Within ML-GW (G0W0 from r2SCAN), SrLa9Ge6H9N20 (Imm2, No. 44) is found to have a predicted band gap of 3.5 eV.
Within ML-HSE06+D3, Ag2CdTe2 (R-3m, No. 166) is found to have a predicted band gap of 0.1 eV.
Mg8Sn8Sb15N (C2, No. 5) was studied in ML-HSEsol, where its predicted band gap equals 0.7 eV.
Within ML-HSE, W3MoSb2Se4S2 (Cc) is found to have a predicted band gap of 1.1 eV.
Within ML-HSE, Rb2LaOsO7 (Cmmm, No. 65) is found to have a predicted band gap of 1.4 eV.
BAsO4 (I-4) was studied in ML-DD-RSH-CAM with spin-orbit coupling, where its predicted band gap equals 9.8 eV.
Within ML-HSE, MgCa3Be4Se8 (P-42m, No. 111) is found to have a predicted band gap of 2.9 eV.
Within ML-HSE, BGaS3 (P-1, No. 2) is found to have a predicted band gap of 3.1 eV.